{"formula": "Al3 Cu16 Ni1 Pt12 Y6 Zn2", "sg": "No. 1", "xc": "ML-r2SCAN meta-GGA", "E-modulus [GPa]": 130}